Rough figures, taken from calculations and perturbed at random

{"formula": "4H-silicon carbide", "sg": "P63mc", "case": "Si on the C site next to Al substituting for Si", "xc": "approximate HSE06", "remark": "Al_Si–Si_C(+4) may not be converged", "binding energy (positive if they attract) (Al_Si(0) + Si_C(+1) + 3 h⁺ → Al_Si–Si_C(+4)) [eV]": 1.81}
{"formula": "tetragonal tin monoxide", "case": "vacancy on the Sn sublattice next to Na substituting for Sn", "xc": "approximate HSE06", "binding energy (positive if they attract) (between neutral defects) [eV]": -0.79}
{"formula": "hafnium silicate", "sg": "I41/amd", "case": "Ti substituting for Hf next to La substituting for Hf", "xc": "approximate HSE06", "binding energy (positive if they attract) (between neutral defects) [eV]": 0.74}
{"formula": "wurtzite gallium nitride", "case": "vacancy on the N sublattice next to Ca substituting for Ga", "xc": "approximate HSE06", "binding energy (positive if they attract) (Fermi level at the valence band's top) [eV]": 1.89}
{"formula": "zirconium silicate", "sg": "I41/amd", "case": "oxygen divacancy", "xc": "approximate HSE06", "binding energy (positive if they attract) (between neutral defects) [eV]": 0.16}
{"formula": "zinc-blende gallium arsenide", "sg": "F-43m", "case": "Sn substituting for Ga next to Mg substituting for Ga", "xc": "approximate HSE06", "binding energy (positive if they attract) (Mg_Ga(-1) + Sn_Ga(+1) → Mg_Ga–Sn_Ga(0)) [eV]": 0.55}
{"formula": "2H-molybdenum disulfide", "sg": "P63/mmc", "case": "H interstitial next to the H interstitial", "xc": "approximate HSE06", "binding energy (positive if they attract) (Fermi level at the conduction band's bottom) [eV]": 1.59}
{"formula": "zinc-blende gallium phosphide", "sg": "F-43m", "case": "S substituting for P next to Cd substituting for Ga", "xc": "approximate HSE06", "binding energy (positive if they attract) (between neutral defects) [eV]": 3.29}
{"formula": "monoclinic hafnium oxide", "case": "W substituting for Hf next to La substituting for Hf", "xc": "approximate HSE06", "binding energy (positive if they attract) (La_Hf(-1) + W_Hf(-1) → La_Hf–W_Hf(-2)) [eV]": -0.13}
{"formula": "wurtzite zinc oxide", "case": "vacancy on the O sublattice next to Cu substituting for Zn", "xc": "approximate HSE06", "binding energy (positive if they attract) (between neutral defects) [eV]": 0.8}
{"formula": "m-zirconia", "case": "Cl substituting for O next to C substituting for O", "xc": "approximate HSE06", "remark": "a level of C_O–Cl_O may be missing", "binding energy (positive if they attract) (C_O(-2) + Cl_O(+1) → C_O–Cl_O(-1)) [eV]": 0.8}
{"formula": "corundum (alumina)", "case": "vacancy on the Al sublattice next to Ga substituting for Al", "xc": "approximate HSE06", "remark": "Ga_Al–v_Al can rearrange into a lower defect; v_Al can rearrange into a lower defect", "binding energy (positive if they attract) (Ga_Al(0) + v_Al(-2) → Ga_Al–v_Al(-2)) [eV]": 0.52}
{"formula": "beta-gallium oxide", "case": "Mg substituting for Ga next to Cl substituting for O", "xc": "approximate HSE06", "binding energy (positive if they attract) (between neutral defects) [eV]": 3.86}
{"formula": "sinoite (disilicon dinitride oxide)", "case": "silicon–nitrogen divacancy", "xc": "approximate HSE06", "remark": "v_N–v_Si can rearrange into a lower defect; v_N can rearrange into a lower defect; v_Si can rearrange into a lower defect", "binding energy (positive if they attract) (v_N(+1) + v_Si(-1) → v_N–v_Si(0)) [eV]": 4.61}
{"formula": "zinc-blende boron nitride", "case": "H interstitial next to C substituting for B", "xc": "approximate HSE06", "binding energy (positive if they attract) (C_B(-1) + H_i(-1) → C_B–H_i(-2)) [eV]": 2.42}
{"formula": "low quartz (silica)", "case": "H interstitial next to a vacancy on the O sublattice", "xc": "approximate HSE06", "binding energy (positive if they attract) (between neutral defects) [eV]": 0.9}
{"formula": "diamond cubic silicon", "sg": "Fd-3m", "case": "substitutional Pt dopant next to a substitutional As dopant", "xc": "approximate HSE06", "binding energy (positive if they attract) (Fermi level at mid-gap) [eV]": 0.27}
{"formula": "carbon", "sg": "Fd-3m", "case": "substitutional O dopant next to a substitutional B dopant", "xc": "approximate HSE06", "binding energy (positive if they attract) (B_C(-1) + O_C(+1) → B_C–O_C(0)) [eV]": 2.78}
{"formula": "bixbyite In2O3", "sg": "Ia-3", "case": "Mo on In's site next to interstitial O", "xc": "approximate HSE06", "binding energy (positive if they attract) (Fermi level at the host's own trapped hole's level) [eV]": -0.92}
{"formula": "zinc-blende SiGe", "sg": "F-43m", "case": "P on Si's site next to a vacancy of Si, an ordered alloy", "xc": "approximate HSE06", "remark": "P_Si–v_Si(+1) can rearrange into a lower defect; P_Si–v_Si can rearrange into a lower defect; P_Si(+1) can rearrange into a lower defect", "binding energy (positive if they attract) (P_Si(+1) + v_Si(0) → P_Si–v_Si(+1)) [eV]": 0.23}
{"formula": "cubic BAs", "sg": "F-43m", "case": "C on As's site next to C on As's site", "xc": "approximate HSE06", "binding energy (positive if they attract) (Fermi level at mid-gap) [eV]": -0.69}
{"formula": "calcium fluoride", "sg": "Fm-3m", "case": "vacancy on the Ca sublattice next to Na substituting for Ca", "xc": "approximate HSE06", "remark": "the host may rearrange around Na_Ca–v_Ca(0); the host may rearrange around v_Ca(0)", "binding energy (positive if they attract) (Na_Ca(0) + v_Ca(0) → Na_Ca–v_Ca(0)) [eV]": 1.17}
{"formula": "wurtzite aluminum nitride", "sg": "P63mc", "case": "H interstitial next to Ga substituting for Al", "xc": "approximate HSE06", "binding energy (positive if they attract) (Ga_Al(0) + H_i(+1) → Ga_Al–H_i(+1)) [eV]": 0.06}
{"formula": "ordered Hf0.5Zr0.5O2", "sg": "Pc", "case": "Y substituting for Hf next to W substituting for Hf, ordered alloy phase", "xc": "approximate HSE06", "binding energy (positive if they attract) (W_Hf(0) + Y_Hf(-1) → W_Hf–Y_Hf(-1)) [eV]": 0.09}
{"formula": "CuAu-I ordered InGaAs2", "sg": "P-4m2", "case": "Si on Ga's site next to Si on Ga's site, an ordered alloy", "xc": "approximate HSE06", "remark": "Si_Ga–Si_Ga(+2) can rearrange into a lower defect", "binding energy (positive if they attract) (between neutral defects) [eV]": -0.19}
{"formula": "zinc-blende aluminum arsenide", "sg": "F-43m", "case": "H interstitial next to a vacancy on the Al sublattice", "xc": "approximate HSE06", "remark": "v_Al–H_i can rearrange into a lower defect; v_Al can rearrange into a lower defect", "binding energy (positive if they attract) (between neutral defects) [eV]": 2.81}
{"formula": "cubic scandium oxide", "case": "N substituting for O next to Al substituting for Sc", "xc": "approximate HSE06", "binding energy (positive if they attract) (Al_Sc(0) + N_O(-1) → Al_Sc–N_O(-1)) [eV]": -0.57}
{"formula": "rock-salt magnesium oxide", "case": "vacancy on the O sublattice next to B substituting for Mg", "xc": "approximate HSE06", "remark": "B_Mg–v_O can rearrange into a lower defect", "binding energy (positive if they attract) (B_Mg(+1) + v_O(0) → B_Mg–v_O(+1)) [eV]": 0.16}
{"formula": "cubic cadmium telluride", "case": "vacancy on the Cd sublattice next to As substituting for Te", "xc": "approximate HSE06", "remark": "the host may rearrange around As_Te–v_Cd(-1); As_Te–v_Cd can rearrange into a lower defect", "binding energy (positive if they attract) (As_Te(-1) + v_Cd(0) → As_Te–v_Cd(-1)) [eV]": 0.85}
{"formula": "2H-tungsten diselenide", "case": "vacancy on the Se sublattice next to Cl substituting for Se", "xc": "approximate HSE06", "binding energy (positive if they attract) (Cl_Se(0) + v_Se(-1) → Cl_Se–v_Se(-1)) [eV]": 1.02}
{"formula": "rhombohedral lanthanum aluminate", "case": "F substituting for O next to Ca substituting for La", "xc": "approximate HSE06", "binding energy (positive if they attract) (Fermi level at the valence band's top) [eV]": 0.31}
{"formula": "zinc-blende ZnSe", "sg": "F-43m", "case": "vacancy of Zn next to a vacancy of Zn", "xc": "approximate HSE06", "remark": "v_Zn–v_Zn(0) can rearrange into a lower defect; the host may rearrange around v_Zn–v_Zn(0); v_Zn–v_Zn can rearrange into a lower defect", "binding energy (positive if they attract) (between neutral defects) [eV]": 1.64}